Estimates for ideal, clean interfaces

fluorite-type NiSi2(111)/WC-type MoP(10-11) junction
functional: ML-r²SCAN+rVV10
work of separation: 2.77 J/m²

C2/m Hf2Te(001) on P-4m2 Si3Ge(112) [diamond structure (110)]
functional: ML-r²SCAN+rVV10
remark: this method failed a lab check: work of separation
work of separation: 1.37 J/m²